compound & space group & case & functional & remark & result \\
\hline
WMoMg$_{2}$O$_{8}$ & P2/c & O vacancy, optimal growth conditions for forming the defect & ML-r2SCAN with HSE06 band edges & further charges may be stable & formation energy ΔE$_{f}$ with the Fermi level at the center of the bandgap -0.29 eV \\
Cu$_{15}$Co$_{9}$ZnScMg$_{2}$ & I4/mmm & neutral Sc vacancy, Sc-rich conditions & ML-r2SCAN & - & E$_{f}$ 3.07 eV \\
anhydrous magnesium oxalate(001) & Pmna & from the bulk band edges & ML-HSE06 & - & ionization potential 8.44 eV \\
WMg5 & P6322 & - & ML-PBEsol + SOC & - & ρ(300 K) 21.0 uOhm cm \\
a-Dy$_{0.6}$Si$_{0.4}$O$_{1.7}$ in contact with MoS$_{2}$ monolayer & - & - & ML-r2SCAN with hybrid band edges & a learned potential made the glass; this method failed a lab check; 4f levels left out & conduction band offset E$_{c}$(Dy$_{0.6}$Si$_{0.4}$O$_{1.7}$) − E$_{c}$(MoS$_{2}$) 3.16 eV \\
Ca2MgAl6C6 & P63mc & (11-20) surface, from the bulk band edges & ML-r2SCAN & - & ionization potential 4.07 eV \\
Cu3InSe4 & R3 & - & ML-r2SCAN & - & plasma energy 2.81 eV \\
PdS$_{2}$O$_{5}$ & R3 & - & ML-GW (G0W0@r2SCAN) & - & predicted band-gap energy 3.02 eV \\
SrAc2Al12Rh3 & Pmmn & - & ML-r2SCAN & - & bulk modulus B$_{0}$ 87 GPa \\
NiPt2Cu2 & C2/m & - & ML-r2SCAN & - & shear modulus 71 GPa \\
Sr$_{2}$NI(11$\bar{2}$0) with an In(001) overlayer, lattice match 2 & - & - & ML-r2SCAN+rVV10 & this method failed a lab check & W$_{sep}$ 0.87 J/m^2 \\
Fm-3m PbS(100) on P63/mcm Nb5N6(0001), fit 2 & - & - & ML-r2SCAN+rVV10 & this method failed a lab check & W$_{sep}$ 1.64 J/m^2 \\